Estimated by a model fitted to DFT

Q: What does ML-HSE give for the Fe_{i}–C_{O} pair in theta-alumina?
A: The binding energy E_b (isolated defects minus complex) for C_{O} (q = +2) + Fe_{i} (q = +2) → (C_{O}–Fe_{i}) (q = +4) is -0.38 eV.

Task: estimate the ML-HSE result for the C_{i}–N_{O} pair in magnesium oxide (MgO) [Fm-3m] (remark: shallow levels aren't counted).
Answer: ε(+1/0) − E_v 3.51 eV

Q: What does surrogate HSE give for the F_{i}–Cd_{C} pair in 4H-silicon carbide?
A: The binding energy E_b (isolated defects minus complex) for p-type limit, E_F = E_v is 1.16 eV.

Task: estimate the ML-estimated HSE result for interstitial Co next to interstitial Co in monoclinic HfO2 [P21/c].
Answer: binding energy E_b (isolated defects minus complex) for Co_{i} (q = +1) + Co_{i} (q = +2) → (Co_{i}–Co_{i}) (q = +3) -0.22 eV

Q: What does ML-HSE give for the v_{Ga}–Y_{Ga} pair in hexagonal gallium nitride?
A: The binding energy E_b (isolated defects minus complex) for neutral defects is 0.57 eV.

Q: What does surrogate HSE give for the O_{i}–Mg_{C} pair in carbon (C) [Fd-3m] (remark: shallow levels aren't counted)?
A: The ε(+1/0) − E_v is 1.21 eV.

Task: estimate the estimated HSE result for Mg on Zr's site next to Ta on Hf's site in HfZrO4 [Pc] (an ordered alloy) (remark: shallow levels aren't counted).
Answer: ε(−2/−3) − E_v 5.35 eV

Q: What does ML-HSE give for the Mn_{i}–F_{i} pair in wurtzite zinc oxide [P6_3mc]?
A: The binding energy E_b (isolated defects minus complex) for n-type limit, E_F = E_c is 0.55 eV.